Machine-learning estimates, not calculations

- C-type Y2O3, nearest-neighbor pair of N on the O site and a Ba_Y substitution: surrogate HSE06 binding energy (positive if they attract) (Ba_Y(-1) + N_O(+4) → Ba_Y–N_O(+3)) 1.84 eV
- wurtzite ZnO [P63mc], P at a site normally held by O with the Ga_Zn substitutional defect as its nearest neighbour: ML-predicted HSE06 stabilization energy of the pair in Ga_Zn(+1) + P_O(-1) → Ga_Zn–P_O(0) 0.87 eV
- cubic BN, complex of oxygen at a nitrogen site and zirconium replacing a boron atom: surrogate HSE06 energy lowering upon pairing, O_N(-1) + Zr_B(-1) → O_N–Zr_B(-2) 3.22 eV
- monoclinic ZrO2, C on O's site next to interstitial Li: ML-HSE06 Fermi-level-dependent binding energy at the host's own trapped hole's level -0.58 eV
- Si, complex formed by sodium at an interstitial site and vanadium at an interstitial site: estimated HSE06 binding energy E$_b$ (energy released on pairing) for Na$_\text{i}^{+}$ + vanadium$_\text{i}^{+}$ → (Na$_\text{i}$-vanadium$_\text{i}$)$^{2+}$ -0.06 eV
- low quartz (SiO₂), pair made of C replacing Si and a vanadium interstitial defect: ML-HSE06 binding energy of the complex for C_Si⁰ + vanadiumᵢ⁻¹ → (C_Si–vanadiumᵢ)⁻¹ (positive if bound) 2.49 eV
- HfZrO4 [Pc], interstitial Li with C on the O sublattice as its nearest neighbour, an ordered alloy: estimated HSE06 binding energy (positive if they attract) (between neutral defects) 2.67 eV
- wurtzite GaN [P63mc], complex of Br substituting for N and the C-on-Ga substitution at nearest-neighbour separation: ML-HSE06 binding energy for all-neutral constituents 2.04 eV
- crystalline InGaZnO4, with Ga and Zn ordered in rows, complex of an Al_Ga substitution and a B atom occupying a Zn site: ML-predicted HSE06 binding energy in the neutral charge state 0.03 eV
- hafnon, HfSiO4, Ga in place of one O atom paired with a Mg atom occupying a Hf site: surrogate HSE06 binding energy (positive if they attract) (Ga_O(-2) + Mg_Hf(-2) → Ga_O–Mg_Hf(-4)) -1.29 eV
- beta-Ga2O3, P at an O site beside Al replacing a Ga atom: surrogate HSE06 binding energy (positive if they attract) (Al_Ga(0) + P_O(+5) + h⁺ → Al_Ga–P_O(+6)) 0.13 eV
- zinc-blende SiGe, single P atom replacing Ge paired with a single K interstitial at nearest-neighbour distance, an ordered alloy: ML-HSE06 fixed-charge binding energy (q = +2) -0.35 eV
- CaF2 [Fm-3m], Ag occupying one Ca site next to one Mn atom in an interstitial position: ML-estimated HSE06 complex binding energy, Ag_Ca(0) + Mn_i(+3) → Ag_Ca–Mn_i(+3) 1.68 eV
- litharge-type SnO, Ga_O substitution next to Mo at a Sn site: ML-estimated HSE06 E_B (neutral) 1.31 eV
- rhombohedral LaAlO3 [R-3c], Al vacancy with B substituting for Al as its nearest neighbour: surrogate HSE06 binding energy of the +2 complex 0.6 eV
- 3C-SiC, Ru atom occupying a C site beside substitutional Ge on the Si sublattice: surrogate HSE06 binding energy when E_F lies at the valence band's top 0.05 eV
- A-La2O3, gallium replacing a lanthanum atom paired with titanium in place of one lanthanum atom: ML-predicted HSE06 binding energy (positive if they attract) (Ga_La(0) + Ti_La(0) → Ga_La–Ti_La(0)) 0.2 eV
- β-Si3N4 [P63/m], La on Si's site next to Zr on Si's site: surrogate HSE06 binding energy of the pair in charge state 0 0.36 eV
- 2H-MoS2, Ag_Mo-Ti_Mo complex: estimated HSE06 binding energy (positive if they attract) (Ag_Mo(0) + Ti_Mo(-1) → Ag_Mo–Ti_Mo(-1)) 0.59 eV
- diamond, Br at a site normally held by C and the As_C substitutional defect on neighbouring sites: ML-predicted HSE06 binding energy associated with As_C(+1) + Br_C(-1) → As_C–Br_C(0) 2.42 eV
- rutile (TiO2), Be on Ti's site next to a vacancy of Ti: estimated HSE06 binding energy with the Fermi level at the host's own trapped hole's level 0.7 eV
- rutile SnO2, extra, interstitial Co atom beside Mg substituting for Sn: surrogate HSE06 fixed-charge binding energy for Mg_Sn(-1) + Co_i(+2) → Mg_Sn–Co_i(+1) 2.94 eV
- zinc-blende GaSb, K atom occupying a Ga site paired with interstitial Li: surrogate HSE06 binding energy (positive if they attract) (K_Ga(-2) + Li_i(+1) → K_Ga–Li_i(-1)) 0.69 eV
- wurtzite AlN [P63mc], Sn at a site normally held by Al in the first coordination shell of a single Zn atom replacing Al: ML-predicted HSE06 pair binding energy (Sn_Al(+1) + Zn_Al(-1) → Sn_Al–Zn_Al(0)) 0.59 eV
- sinoite (Si2N2O), Ni interstitial beside Al substituting for Si: ML-HSE06 binding energy for all-neutral constituents 2.84 eV
- ZrSiO4 [I41/amd], single P atom replacing Si in the first coordination shell of Li substituting for Si: estimated HSE06 binding energy in the neutral charge state 5.05 eV
- corundum (Al2O3), Sn_Al-Li_i pair: surrogate HSE06 binding energy of the pair in charge state -2 1.21 eV
- germanium, nearest-neighbour pair of Cl at an interstitial site and Te on the Ge sublattice: ML-estimated HSE06 binding energy (positive if they attract) (Te_Ge(+2) + Cl_i(+1) → Te_Ge–Cl_i(+3)) -0.48 eV
- 2H-WS2 [P63/mmc], Sn_W-Zr_W pair: ML-predicted HSE06 charge-neutral pair binding energy 0.12 eV
- monoclinic HfO2 [P21/c], Na occupying one Hf site paired with an interstitial H atom at nearest-neighbour distance: estimated HSE06 binding energy (positive if they attract) (Na_Hf(-3) + H_i(-1) → Na_Hf–H_i(-4)) -0.29 eV
- zinc-blende GaAs, S on As's site next to Ti on Ga's site: estimated HSE06 binding energy of the pair in charge state +1 0.19 eV
- zinc-blende BAs, one Sn atom in place of a host B atom with the Sr-on-B substitution as its nearest neighbour: ML-predicted HSE06 E_B (neutral) 1.34 eV